Neural-network predictions for materials that may not exist (not first-principles results).

In0.75Al0.25As0.75Sb0.25/In0.5Al0.25Ga0.25As on InAs(001) by ML-HSE06 + spin-orbit coupling (remark: this method failed a lab check) -> conduction band offset of In0.5Al0.25Ga0.25As with respect to In0.75Al0.25As0.75Sb0.25 -0.04 eV
In0.1875Al0.3125Ga0.5As/Zn0.375Cd0.0625Mg0.5625Se0.8125Te0.1875 heterojunction (substrate: ZnTe(110)) by ML-HSE06 + spin-orbit coupling (remark: this method failed a lab check) -> conduction band offset of Zn0.375Cd0.0625Mg0.5625Se0.8125Te0.1875 with respect to In0.1875Al0.3125Ga0.5As 0.61 eV